Machine-learning estimates, not calculations

surrogate r2SCAN+rVV10 gives Ni3Ge(111) deposited on Hf3Te2(001) a work of separation (WoS) of 0.96 J m⁻².

surrogate r2SCAN+rVV10 predicts that Pnma LaLuO3(001) on I-42d CuGaTe2(110) has a work of separation (WoS) of 1.19 J m⁻².

surrogate r2SCAN+rVV10 predicts that Fd-3m SrPd2(111) on Pm-3m SrHg(110) has a work of separation (WoS) of 1.46 J m⁻².

surrogate r2SCAN+rVV10 predicts that Li2CeP2(0001) deposited on SrCl2(111) has a work of separation (WoS) of 0.23 J m⁻².

surrogate r2SCAN+rVV10 predicts that RbCl(100) deposited on CaTe(100) has a work of separation (WoS) of 0.52 J m⁻².

surrogate r2SCAN+rVV10 gives Nb3Au(111) deposited on Na2Se(111) (remark: this method failed a lab check: work of separation) a work of separation (WoS) of 0.97 J m⁻².

surrogate r2SCAN+rVV10 predicts that ZnTe(110) deposited on SrBi2O4(100) has a work of separation (WoS) of 0.38 J m⁻².

surrogate r2SCAN+rVV10 gives cubic SrZrO3(110) deposited on BAs(110) a work of separation (WoS) of 1.37 J m⁻².

surrogate r2SCAN+rVV10 gives Fd-3m YNi2(110) on P63/mmc NiAs(10-10) a work of separation (WoS) of 3.24 J m⁻².

surrogate r2SCAN+rVV10 predicts that Ti2InN(0001) deposited on MgB9N(0001) (remark: this method failed a lab check: work of separation) has a work of separation (WoS) of 3.76 J m⁻².

surrogate r2SCAN+rVV10 gives Li3Sb(110) deposited on RbLaSe2(10-14) a work of separation (WoS) of 0.74 J m⁻².

surrogate r2SCAN+rVV10 predicts that ScAl3(111) deposited on BaMoO3(111) has a work of separation (WoS) of 3.31 J m⁻².

surrogate r2SCAN+rVV10 gives P4/nmm ZrS(001) on C2/m TaTe2(20-1) a work of separation (WoS) of 0.52 J m⁻².

surrogate r2SCAN+rVV10 predicts that Ta3B2(111) deposited on Os(10-10) has a work of separation (WoS) of 6.6 J m⁻².

surrogate r2SCAN+rVV10 predicts that LuRh2(110) deposited on Cs(110) has a work of separation (WoS) of 1.09 J m⁻².

surrogate r2SCAN+rVV10 predicts that TiC(100) deposited on TlBr(110) (remark: this method failed a lab check: work of separation) has a work of separation (WoS) of 0.51 J m⁻².

surrogate r2SCAN+rVV10 predicts that Sb2Te2Se(0001) deposited on cubic HfO2(111) has a work of separation (WoS) of 0.28 J m⁻².

surrogate r2SCAN+rVV10 predicts that PtSn(10-10) deposited on ZnSnP2(101) (remark: this method failed a lab check: work of separation) has a work of separation (WoS) of 1.41 J m⁻².

surrogate r2SCAN+rVV10 gives Ta2N(10-10) deposited on HfB2(0001) a work of separation (WoS) of 4.7 J m⁻².

surrogate r2SCAN+rVV10 gives Fm-3m NdSe(100) on P-3m1 MgI2(0001) (remark: this method failed a lab check: work of separation) a work of separation (WoS) of 0.31 J m⁻².

surrogate r2SCAN+rVV10 predicts that SrPd2(100) deposited on tetragonal MoO2(001) has a work of separation (WoS) of 1.9 J m⁻².

surrogate r2SCAN+rVV10 gives WC(10-10) deposited on Pd3Sn(111) a work of separation (WoS) of 3.05 J m⁻².

surrogate r2SCAN+rVV10 gives Pnma Sb2S3(101) on Fm-3m K2Pt(110) a work of separation (WoS) of 0.99 J m⁻².

surrogate r2SCAN+rVV10 gives PtAl(111) deposited on PtTe2(0001) a work of separation (WoS) of 1.73 J m⁻².

surrogate r2SCAN+rVV10 predicts that WS2(0001) deposited on AgI(111)B has a work of separation (WoS) of 0.21 J m⁻².

surrogate r2SCAN+rVV10 gives TiC(100) deposited on WP2(021) a work of separation (WoS) of 1.63 J m⁻².

surrogate r2SCAN+rVV10 predicts that PtSn2(110) deposited on Ta3B2(110) has a work of separation (WoS) of 3.3 J m⁻².

surrogate r2SCAN+rVV10 gives Amm2 KNbO3(100) on P21/c NdS2(010) a work of separation (WoS) of 0.95 J m⁻².

surrogate r2SCAN+rVV10 gives TiN(100) deposited on Pt6Si5(001) a work of separation (WoS) of 1.85 J m⁻².

surrogate r2SCAN+rVV10 predicts that ScTe(10-10) deposited on Pd3Te2(110) has a work of separation (WoS) of 1.07 J m⁻².

surrogate r2SCAN+rVV10 predicts that Pd3Te2(110) deposited on PtSn(10-11) has a work of separation (WoS) of 2.11 J m⁻².

surrogate r2SCAN+rVV10 gives PrMg(110) deposited on Gd2BiO2(101) a work of separation (WoS) of 1.71 J m⁻².